Machine-learning estimates, not calculations

surrogate r2SCAN+rVV10 gives monoclinic Nb2O5(100) covered by hexagonal Be(10-10) (remark: this method failed a lab check: work of separation) a work of separation of 1.4 J/m².
surrogate r2SCAN+rVV10 gives tetragonal Cu2CdSiTe4(001) covered by hexagonal VP(10-10) (remark: this method failed a lab check: work of separation) a work of separation of 0.7 J/m².
surrogate r2SCAN+rVV10 gives rhombohedral MnTiO3(01-12) covered by δ-Ni2Si(001) (remark: this method failed a lab check: work of separation) a work of separation of 1.8 J/m².
surrogate r2SCAN+rVV10 predicts that orthorhombic ScGe(111) covered by CrB-type TaB(111) has a work of separation of 3.3 J/m².
surrogate r2SCAN+rVV10 gives cubic Fe(100) covered by CsCl-type TmTl(110) a work of separation of 2.9 J/m².
surrogate r2SCAN+rVV10 predicts that TiO2(101) [I41/amd] covered by rhombohedral Al2O3(01-12) has a work of separation of 1.2 J/m².
surrogate r2SCAN+rVV10 predicts that P63/mmc Ti3Al(0001) on Pm-3m TmAu(111) has a work of separation of 2.9 J/m².
surrogate r2SCAN+rVV10 predicts that cubic DyH2(111) covered by tetragonal V5Si3(110) has a work of separation of 2.5 J/m².
surrogate r2SCAN+rVV10 predicts that a V(110)/quartz-structured GeO2(0001) stack (remark: this method failed a lab check: a work of adhesion's change between two substrates) has a work of separation of 2.9 J/m².
surrogate r2SCAN+rVV10 predicts that rock-salt TbAs(100) covered by tetragonal Hf3Te2(001) has a work of separation of 0.5 J/m².
surrogate r2SCAN+rVV10 predicts that a TiAl(101)/V2C(111) stack (remark: this method has passed no lab check, and failed one on pairs that react) has a work of separation of 3.6 J/m².
surrogate r2SCAN+rVV10 predicts that monoclinic Ag2ZnSiO4(010) covered by TiSi2(010) [Cmcm] (remark: this method failed a lab check: work of separation) has a work of separation of 2.2 J/m².
surrogate r2SCAN+rVV10 gives mullite-type Bi2Al4O9(001) covered by monoclinic NdS2(100) a work of separation of 0.6 J/m².
surrogate r2SCAN+rVV10 gives α2-Ti3Al(0001) covered by cubic ScAl3(100) a work of separation of 3.5 J/m².
surrogate r2SCAN+rVV10 gives antiperovskite Ti3InN(100) covered by monoclinic CuAl(001) a work of separation of 2.9 J/m².
surrogate r2SCAN+rVV10 predicts that a Ca(001)/α-cristobalite-structured SiO2(111) stack (remark: this method failed a lab check: a work of adhesion's change between two substrates) has a work of separation of 1.5 J/m².